Crystal, Space group, Case, Functional, Remark, Result
tetragonal Ir3FeV4, I4/mmm, "one iron and one iridium atom with their lattice sites swapped, charge: 0", ML-DFT (r2SCAN), -, energy to exchange two nearby atoms -0.1 eV
SiYOx glass (Si:Y = 83:17), -, -, ML-DFT (r2SCAN), a learned potential made the glass, formation energy -3.0 eV/atom